{"compound": "monoclinic HgV2F12", "space_group": "C2", "method": "ML-r²SCAN+rVV10", "mass-specific isochoric heat capacity at 298 K [J/g·K]": 0.56}
{"compound": "delta-LiAlO2", "method": "ML-r²SCAN+U", "mass-specific isochoric heat capacity at 298 K [J/g·K]": 1.0}